All results below come from a machine-learned surrogate that estimates what the named method would give; none is a calculation or measurement. Some random noise has been added.

Note that the estimated HSE06 binding energy (positive if they attract) (between neutral defects) for a H–Cd defect pair (HGe–CdSi) in zinc blende SiGe (chemically ordered alloy) is about 2.0 eV.
Note that the estimated HSE06 pairing energy (isolated defects minus complex) for neutral defects for a pair made of a F substitutional on Ge and the Cu interstitial in zincblende Si0.5Ge0.5 (#216, chemically ordered alloy) is 2.6 eV.
Applied to Ag on Si's site next to interstitial S in zinc-blende SiGe (F-43m, an ordered alloy), estimated HSE06 gives the binding energy (positive if they attract) (between neutral defects) as 1.1 eV.
The predicted pair binding energy for neutral pair from neutral constituents (positive if bound) for the Pd_Ge–Nbᵢ complex in zinc-blende SiGe (alloy in an ordered configuration), using estimated HSE06, is about 2.08 eV.
Based on estimated HSE06, the binding energy (neutral pair from neutral constituents, positive = bound) for O on Si's site next to interstitial N in zinc-blende SiGe (F-43m, an ordered alloy) is estimated at 1.53 eV.
Based on estimated HSE06, the E$_{bind}$ (neutral pair from neutral constituents, energy cost of separating the pair) for the (As$_{Ge}$ + N$_{i}$) complex in Ge is estimated at 1.1 eV.
Entry for the complex formed by the hafnium interstitial and the vanadium interstitial in zincblende Si$_{0.5}$Ge$_{0.5}$ (F-43m, atomically ordered alloy): estimated HSE06 association energy (neutral pair from neutral constituents, positive means attraction) = 1.3 eV.
In estimated HSE06, the total complex binding energy (summed formation energies of the neutral constituents minus that of the neutral cluster) associated with a single Sn2C2V defect in diamond cubic Si (Fd-3m) is about 2.8 eV.
[estimated HSE06] The pair binding energy for neutral pair from neutral constituents (positive if bound) for the (Hf_Ge + Pt_Ge) complex in α-Ge is 1.8 eV.
For reference, the estimated HSE06 association energy for neutral pair from neutral constituents (> 0 is attractive) for As on Ge's site next to W on Ge's site in zinc-blende SiGe (F-43m, an ordered alloy) is 1.0 eV.
For a pair made of a substitutional Ni atom and a Cl interstitial defect (Ni$_\text{Ge}$–Cl$_\text{i}$) in diamond-cubic germanium (Fd$\bar{3}$m), the estimated HSE06 E$_b$ (neutral pair from neutral constituents, > 0 is attractive) is about 0.9 eV.
Modelling a vacancy with three As on neighbouring lattice sites in diamond-cubic Ge after capturing the Nb_i defect with estimated HSE06, one finds that the interstitial detachment energy (cost of moving the added interstitial far from the cluster, all species neutral) is 2.40 eV.
Using estimated HSE06, we find that the incremental binding energy (separate cluster and interstitial minus the combined complex, all neutral) for the platinum interstitial trapped by the vacancy-centred Mg2V cluster in diamond cubic Si (Fd-3m) is 2.9 eV.
We consider Be on Ge's site next to interstitial W in diamond-cubic Ge (Fd-3m), for which the estimated HSE06 pairing energy for neutral defects (energy released on pairing) is 1.81 eV.
